{"formula": "LuAlCO", "sg": "#12", "xc": "ML-HSE", "electronic dipole polarizability [Å³ per formula unit]": 7.7}
{"formula": "MgV4O9", "sg": "#8", "xc": "ML-r2SCAN+U and HSE06", "electronic dipole polarizability [Å³ per formula unit]": 21.4}
{"formula": "K3NpO2F5", "sg": "#88", "xc": "ML-r²SCAN", "electronic dipole polarizability [Å³ per formula unit]": 14.1}
{"formula": "Rb4GaNiH8", "sg": "#63", "xc": "ML-HSE", "electronic dipole polarizability [Å³ per formula unit]": 25.0}
{"formula": "BaP2O6", "sg": "#162", "xc": "ML-HSE", "electronic dipole polarizability [Å³ per formula unit]": 10.1}
{"formula": "BaAlF5", "sg": "#4", "xc": "ML-r²SCAN", "electronic dipole polarizability [Å³ per formula unit]": 6.37}
{"formula": "FrNbOBr4", "sg": "#5", "xc": "ML-r²SCAN", "electronic dipole polarizability [Å³ per formula unit]": 26.6}
{"formula": "CaMg3(SiO3)4", "sg": "#155", "xc": "ML-HSE", "electronic dipole polarizability [Å³ per formula unit]": 20.0}
{"formula": "LuCuW2Se4O4", "sg": "#2", "xc": "ML-r²SCAN", "electronic dipole polarizability [Å³ per formula unit]": 38.6}
{"formula": "Ru2UO6", "sg": "#162", "xc": "ML-r2SCAN+U and HSE06", "electronic dipole polarizability [Å³ per formula unit]": 19.9}
{"formula": "AlCr3Ga2O9", "sg": "C2/c", "xc": "ML-r2SCAN+U and HSE06", "electronic dipole polarizability [Å³ per formula unit]": 18.6}
{"formula": "Ca9In10Si12O48", "sg": "#22", "xc": "ML-r²SCAN", "electronic dipole polarizability [Å³ per formula unit]": 56.5}